Machine-learning estimates, not calculations

| crystal | theory | remark | work of separation [J/m2] |
|---|---|---|---|
| C2/m TiO(001) on P-6m2 GaSe(0001) | ML-predicted r2SCAN+rVV10 | this method failed a lab check: work of separation | 0.77 |
| K(110)/Sr-ended orthorhombic perovskite-structured SrHfO$_3$(010) interface | ML-predicted r2SCAN+rVV10 | this method failed a lab check: a work of adhesion's change between two substrates | 0.36 |
| Fd$\bar{3}$m NdPt$_2$(100)/Fm$\bar{3}$m HfB$_{12}$(110) interface | ML-predicted r2SCAN+rVV10 | - | 4 |
| P$\bar{3}$m1 HfTe$_2$(0001)/Pm$\bar{3}$m KMgF$_3$(100) interface | ML-predicted r2SCAN+rVV10 | this method failed a lab check: work of separation | 0.23 |